Neural-network predictions for known or invented materials (not simulated directly).

Formula & Functional & Remark & Formation energy relative to the pure elements [eV atom⁻¹] \\
\hline
amorphous As31Te15S32Se22 & ML-r²SCAN+rVV10 & a learned potential made the glass & 0.00 \\